Machine-learning estimates, not calculations

When a complex of the Na-on-Hf substitution and interstitial Co at nearest-neighbour separation in polar orthorhombic HfO2 is calculated with ML-predicted HSE06, the binding energy (positive if they attract) (Fermi level at the conduction band's bottom) is -0.17 eV.
We ran estimated HSE06 on substitutional yttrium on the boron sublattice paired with a V_N vacancy in BN (F-43m) and found that its binding energy, neutral complex from neutral partners is 3.78 eV.
We ran ML-HSE06 on the complex formed by P incorporated on the Ga sublattice and a vanadium interstitial in CuAu-I ordered In0.5Ga0.5As (ordered alloy phase) and found that its binding energy (positive if they attract) (between neutral defects) is 0.95 eV.
We ran estimated HSE06 on B substituting for Si and an extra Cl atom between lattice sites on neighbouring sites in 4H-SiC and found that its charge-neutral pair binding energy is 4.7 eV.
When the nearest-neighbour configuration of a single Ti atom replacing Sn and one Ni atom in an interstitial position in tetragonal rutile SnO2 is calculated with ML-predicted HSE06, the fixed-charge binding energy (q = +2) is 0.44 eV.
We ran ML-estimated HSE06 on the Nb_Al-Ta_Al complex in wurtzite AlN (P63mc) and found that its binding energy (Fermi level at the conduction band's bottom) is 1.4 eV.
We ran ML-estimated HSE06 on a nearest-neighbor pair of substitutional P on the O sublattice and Hf in place of one Al atom in α-Al2O3 and found that its binding energy (positive if they attract) (Hf_Al(+1) + P_O(+2) → Hf_Al–P_O(+3)) is -0.31 eV.
When the C_O-Si_Y pair in bixbyite Y2O3 is calculated with ML-predicted HSE06, the Fermi-level-dependent binding energy at mid-gap is 2.64 eV.
We ran ML-HSE06 on the O interstitial as a nearest neighbour of a single B atom replacing Si in α-quartz SiO2 and found that its binding energy for B_Si(0) + O_i(0) → B_Si–O_i(0) is 1.99 eV.
When the Pd_Si-Se_Si pair in diamond cubic Si is calculated with ML-predicted HSE06, the pair binding energy at total charge +2 is 1.06 eV.
When Se at a site normally held by C in the first coordination shell of substitutional O on the C site in C (Fd-3m) is calculated with ML-estimated HSE06, the binding energy (positive if they attract) (O_C(-2) + Se_C(0) → O_C–Se_C(-2)) is 5.29 eV.
When a vacancy of O next to interstitial N in monoclinic ZrO2 (P21/c) is calculated with ML-HSE06, the binding energy (positive if they attract) (v_O(+1) + N_i(-2) → v_O–N_i(-1)) is 2.13 eV.
We ran estimated HSE06 on a complex of a Na atom occupying a Zn site and an extra, interstitial Co atom in wurtzite ZnO and found that its energy gain upon Na_Zn(-1) + Co_i(+2) → Na_Zn–Co_i(+1) is 1.36 eV.
When the Mg_In-P_O pair in crystalline InGaZnO4, with Ga and Zn ordered in rows is calculated with ML-HSE06, the binding energy (positive if they attract) (Mg_In(0) + P_O(+5) → Mg_In–P_O(+5)) is 2.12 eV.
We ran ML-estimated HSE06 on Cl on Se's site next to Ga on Zn's site in zinc-blende ZnSe and found that its stabilization energy of the pair in Cl_Se(+1) + Ga_Zn(+1) → Cl_Se–Ga_Zn(+2) is -0.38 eV.
When a nearest-neighbor pair of a Cr_i interstitial and Se replacing a S atom in bulk 2H-MoS2 is calculated with ML-estimated HSE06, the binding energy for all-neutral constituents is 0.01 eV.
We ran surrogate HSE06 on Na on Si's site next to interstitial H in β-Si3N4 (P63/m) and found that its complex binding energy with E_F at mid-gap is 3.24 eV.
When a Co interstitial beside a Ga_Mg substitution in MgO (Fm-3m) is calculated with ML-predicted HSE06, the binding energy (positive if they attract) (between neutral defects) is 1.2 eV.
We ran ML-estimated HSE06 on the nearest-neighbour configuration of Be occupying one Sn site and C occupying one Sn site in α-SnO and found that its pair binding energy at total charge +2 is 0.64 eV.
We ran surrogate HSE06 on the nearest-neighbour configuration of N on the O sublattice and the Sc_Zr substitutional defect in Hf0.5Zr0.5O2 in hafnia's polar orthorhombic form, with Hf and Zr in alternate (001) planes and found that its binding energy (positive if they attract) (between neutral defects) is 1.52 eV.
When the nearest-neighbour configuration of the Si-on-Ga substitution and one Cr atom in an interstitial position in zinc-blende GaAs is calculated with estimated HSE06, the binding energy (positive if they attract) (Fermi level at the valence band's top) is -0.39 eV.
When a complex of a C_O substitution and Cl at an O site in wurtzite BeO (P63mc) is calculated with ML-estimated HSE06, the defect-pair binding energy for C_O(+3) + Cl_O(+1) → C_O–Cl_O(+4) is -1.18 eV.
We ran ML-HSE06 on an extra Cl atom between lattice sites immediately neighbouring the V_N defect in wurtzite GaN and found that its binding energy (positive if they attract) (v_N(+1) + Cl_i(0) → v_N–Cl_i(+1)) is 1.77 eV.
We ran surrogate HSE06 on a nearest-neighbor pair of a V_Ge vacancy and substitutional H on the Ge sublattice in germanium and found that its E_B (neutral) is 0.88 eV.
We ran ML-estimated HSE06 on Sc on In's site next to a vacancy of In in bixbyite In2O3 (Ia-3) and found that its binding energy (positive if they attract) (between neutral defects) is 0.28 eV.
When the Ag_Ge-Mg_Ge complex in rutile GeO2 is calculated with surrogate HSE06, the fixed-charge binding energy for Ag_Ge(-1) + Mg_Ge(-2) → Ag_Ge–Mg_Ge(-3) is -0.1 eV.
We ran ML-HSE06 on Ga on O's site next to Si on Al's site in rhombohedral LaAlO3 (R-3c) and found that its binding energy associated with Ga_O(-1) + Si_Al(+1) → Ga_O–Si_Al(0) is 0.69 eV.
We ran ML-HSE06 on substitutional Mo on the Ga site and Sn substituting for Ga side by side in monoclinic Ga2O3 and found that its charge-conserving binding energy for Mo_Ga(+2) + Sn_Ga(+1) → Mo_Ga–Sn_Ga(+3) is -0.72 eV.